Estimated by a model fitted to DFT

At the estimated r2SCAN+rVV10 level, Os (0001) on a FeSi-structured RhSi (001) substrate (remark: this method has passed no lab check, and failed one on pairs that react) shows a work of separation W_sep of 4.05 J/m2.

According to estimated r2SCAN+rVV10, orthorhombic ScSi (111) covered by hexagonal Ru (0001) has a work of separation W_sep of 3.81 J/m2.

At the estimated r2SCAN+rVV10 level, cubic antiperovskite Ca₃PN (110) covered by cubic K₂Se (110) shows a work of separation W_sep of 0.55 J/m2.

At the estimated r2SCAN+rVV10 level, Pm-3m YAg(110) on P-31c Ti3O(10-11) shows a work of separation W_sep of 2.72 J/m2.

According to estimated r2SCAN+rVV10, tetragonal MnGa (001) covered by hexagonal YSi₂ (101̄1) has a work of separation W_sep of 2.86 J/m2.

According to estimated r2SCAN+rVV10, Rh (001) on a B-ended aluminium diboride-structured TiB₂ (0001) substrate (remark: this method has passed no lab check, and failed one on pairs that react) has a work of separation W_sep of 5.77 J/m2.

At the estimated r2SCAN+rVV10 level, tetragonal AgInS₂ (101) covered by monoclinic CuAl (112̄) (remark: this method failed a lab check: work of separation) shows a work of separation W_sep of 1.39 J/m2.

According to estimated r2SCAN+rVV10, A15 Nb₃Au (100) covered by orthorhombic Ti₆Ge₅ (010) has a work of separation W_sep of 3.48 J/m2.

At the estimated r2SCAN+rVV10 level, orthorhombic Pd₇Se₄ (010) covered by cubic Nb₃Ge (110) shows a work of separation W_sep of 4.58 J/m2.

According to estimated r2SCAN+rVV10, trigonal Ta₂C (011̄1) covered by TiAl3-type NbGa₃ (101) has a work of separation W_sep of 3.3 J/m2.

According to estimated r2SCAN+rVV10, cubic LuMg (100) covered by cubic TiN (100) has a work of separation W_sep of 1.95 J/m2.

According to estimated r2SCAN+rVV10, cubic TiRu (111) covered by cubic LaNi₂ (111) has a work of separation W_sep of 3.41 J/m2.

According to estimated r2SCAN+rVV10, hexagonal Ho (101̄0) covered by CrB-type NiB (110) has a work of separation W_sep of 4.04 J/m2.

According to estimated r2SCAN+rVV10, pyrite CuS₂ (100) covered by hexagonal PtSn (101̄0) has a work of separation W_sep of 0.81 J/m2.

At the estimated r2SCAN+rVV10 level, P4/mmm TiAl(110) on I41/a BaWO4(001) (remark: this method failed a lab check: work of separation) shows a work of separation W_sep of 1.37 J/m2.

At the estimated r2SCAN+rVV10 level, Al (001) on a fluorite-structured CaF₂ (111) substrate (remark: this method failed a lab check: a work of adhesion's change between two substrates) shows a work of separation W_sep of 0.3 J/m2.

At the estimated r2SCAN+rVV10 level, hexagonal YCu₅ (101̄0) covered by orthorhombic Ag₃Sn (021) shows a work of separation W_sep of 2.31 J/m2.

At the estimated r2SCAN+rVV10 level, hexagonal NbSi₂ (0001) covered by face-centered cubic Au (100) shows a work of separation W_sep of 2.86 J/m2.

At the estimated r2SCAN+rVV10 level, cubic perovskite KMgH₃ (110) covered by cubic Ir (111) (remark: this method failed a lab check: work of separation) shows a work of separation W_sep of 2.09 J/m2.

According to estimated r2SCAN+rVV10, orthorhombic LaBO₃ (011) covered by face-centered cubic Al (111) (remark: this method failed a lab check: work of separation) has a work of separation W_sep of 0.67 J/m2.

At the estimated r2SCAN+rVV10 level, cubic PdCu₃ (111) covered by D03 LaMg₃ (111) shows a work of separation W_sep of 2.97 J/m2.

According to estimated r2SCAN+rVV10, hexagonal Hf₅Ge₃ (101̄0) covered by CrSi2-type NbGe₂ (101̄0) has a work of separation W_sep of 3.51 J/m2.

At the estimated r2SCAN+rVV10 level, P-3m1 TiSe2(0001) on R-3m B6P(0001) (remark: this method failed a lab check: work of separation) shows a work of separation W_sep of 1.36 J/m2.

According to estimated r2SCAN+rVV10, tetragonal Ba₂CaWO₆ (001) covered by 2H delafossite AgAlO₂ (101̄0) has a work of separation W_sep of 0.68 J/m2.

At the estimated r2SCAN+rVV10 level, rhombohedral Ga₂O₃ (011̄2) covered by vacancy-ordered double perovskite Cs₂ZrCl₆ (100) shows a work of separation W_sep of 0.31 J/m2.

According to estimated r2SCAN+rVV10, tetragonal Ba₂ZrO₄ (001) covered by cubic LaSb (100) (remark: this method failed a lab check: work of separation) has a work of separation W_sep of 0.55 J/m2.

According to estimated r2SCAN+rVV10, orthorhombic PtGeSe (010) covered by cubic RuAl (110) (remark: this method failed a lab check: work of separation) has a work of separation W_sep of 1.93 J/m2.

According to estimated r2SCAN+rVV10, orthorhombic SiSe₂ (110) covered by tetragonal ThOSe (001) has a work of separation W_sep of 0.19 J/m2.

At the estimated r2SCAN+rVV10 level, cubic TaC (100) covered by monoclinic Ta₂Se₃ (101̄) shows a work of separation W_sep of 0.89 J/m2.

At the estimated r2SCAN+rVV10 level, orthorhombic Hf₃AlN (010) covered by L12 Ni₃Si (111) shows a work of separation W_sep of 4.54 J/m2.

According to estimated r2SCAN+rVV10, orthorhombic SrH₂ (001) covered by cubic RbH (110) has a work of separation W_sep of 0.47 J/m2.

According to estimated r2SCAN+rVV10, orthorhombic YCuS₂ (001) covered by hexagonal AuSn (0001) (remark: this method failed a lab check: work of separation) has a work of separation W_sep of 0.58 J/m2.